K2CeSi6S15 in C2/c, monoclinic by ML-DFT (r2SCAN) → bulk modulus 19.0 GPa